Machine-learning estimates, not calculations

surrogate r2SCAN meta-GGA predicts that diffusion of interstitial Nb in zinc-blende BN (q=0) has a migration barrier of 1.82 eV. ML-estimated r2SCAN meta-GGA predicts that V_Ga-mediated La_Ga diffusion in zinc-blende GaP (q=-3) has a migration barrier of 2.47 eV. ML-predicted r2SCAN meta-GGA predicts that Ag migration by the interstitial mechanism in ZrO2 (space group P42/nmc) (tetragonal, charge +2) has a migration barrier of 1.95 eV. ML-predicted r2SCAN meta-GGA gives V_O-mediated N_O diffusion in α-quartz GeO2 (q=+3) a migration barrier of 2.52 eV. ML-predicted r2SCAN meta-GGA predicts that diffusion of interstitial C in β-Si3N4 (q=0) has a migration barrier of 1.13 eV. ML-r2SCAN meta-GGA gives V_As-mediated O_As diffusion in zinc-blende GaAs (q=-2) a migration barrier of 2.51 eV. ML-estimated r2SCAN meta-GGA gives diffusion of interstitial C in zinc-blende AlAs (q=-1) a migration barrier of 1.01 eV. surrogate r2SCAN meta-GGA gives diffusion of interstitial Pt in ordered crystalline ZnGaInO4 (q=+1) a migration barrier of 1.16 eV. ML-predicted r2SCAN meta-GGA predicts that diffusion of interstitial Si in rhombohedral AlLaO3 (q=+4) has a migration barrier of 2.19 eV. ML-r2SCAN meta-GGA predicts that Zn migration by the vacancy mechanism in Au (space group Fm-3m) (fcc, on Au's site, paired with a vacancy of Au) has a migration barrier of 0.57 eV. ML-estimated r2SCAN meta-GGA gives diffusion of interstitial Si in bixbyite In2O3 (q=0) a migration barrier of 1.63 eV. surrogate r2SCAN meta-GGA gives V_Se-mediated S_Se diffusion in zinc-blende ZnSe (q=0) a migration barrier of 2.2 eV. ML-predicted r2SCAN meta-GGA predicts that Sb migration by the interstitial mechanism in CdTe (space group F-43m) (zinc-blende, charge +3) has a migration barrier of 1.05 eV. estimated r2SCAN meta-GGA gives Sn migration by the vacancy mechanism in TiSi2 (space group Fddd) (C54, on Si's site, paired with a vacancy of Si) a migration barrier of 1.1 eV. estimated r2SCAN meta-GGA predicts that V_P-mediated Se_P diffusion in zinc-blende InP (q=+1) has a migration barrier of 2.2 eV. ML-r2SCAN meta-GGA gives B migration by the interstitial mechanism in ZrN (space group Fm-3m) (rock-salt) a migration barrier of 1.67 eV. ML-predicted r2SCAN meta-GGA predicts that diffusion of interstitial Ta in zinc-blende GaSb (q=+2) has a migration barrier of 1.59 eV. surrogate r2SCAN meta-GGA gives diffusion of interstitial As in wurtzite BeO (q=+1) a migration barrier of 1.08 eV. estimated HSE06 hybrid DFT gives Cr migration by the interstitial mechanism in CaF2 (space group Fm-3m) (fluorite-type, charge +2) a migration barrier of 2.03 eV. estimated r2SCAN meta-GGA predicts that diffusion of interstitial W in cuprite Cu2O (q=+2) has a migration barrier of 1.05 eV. ML-predicted r2SCAN meta-GGA predicts that V_Si-mediated Ni_Si diffusion in 3C-SiC (q=+1) has a migration barrier of 5.01 eV. surrogate r2SCAN meta-GGA predicts that diffusion of interstitial As in bulk 2H-WSe2 (q=+1) has a migration barrier of 1.04 eV. ML-r2SCAN meta-GGA gives V_Si-mediated Ti_Si diffusion in fluorite-type NiSi2 a migration barrier of 1.81 eV. estimated r2SCAN meta-GGA gives diffusion of interstitial Sn in θ-Al2O3 (q=+2) a migration barrier of 1.23 eV. ML-HSE06 hybrid DFT predicts that S migration by the interstitial mechanism in Y2O3 (space group Ia-3) (bixbyite, charge +2) has a migration barrier of 1.67 eV. estimated r2SCAN meta-GGA predicts that diffusion of interstitial Mo in zinc-blende ZnS (q=+1) has a migration barrier of 0.87 eV. ML-predicted r2SCAN meta-GGA gives V_Al-mediated Na_Al diffusion in fcc Al a migration barrier of 1.15 eV. estimated r2SCAN meta-GGA gives V_Si-mediated B_Si diffusion in diamond-cubic Si (q=+1) a migration barrier of 2.15 eV. estimated HSE06 hybrid DFT predicts that diffusion of interstitial Al in tetragonal TiSrO3 (q=+3) has a migration barrier of 0.86 eV. ML-estimated HSE06 hybrid DFT gives diffusion of interstitial La in ordered zinc-blende SiGe (q=+3) a migration barrier of 1.57 eV. estimated r2SCAN meta-GGA gives diffusion of interstitial Cr in rutile SnO2 (q=+1) a migration barrier of 0.48 eV. ML-predicted r2SCAN meta-GGA gives diffusion of interstitial Si in tetragonal SnO (q=+2) a migration barrier of 1.1 eV.